formula; method; Schottky barrier height for electrons [eV]
silver(001)/calcium stannate (001) stack; ML-r2SCAN+rVV10 with HSE06 band edges; 0.89
gold(111)/potassium magnesium fluoride (110) stack; ML-r2SCAN+rVV10 with HSE06 band edges; 4.29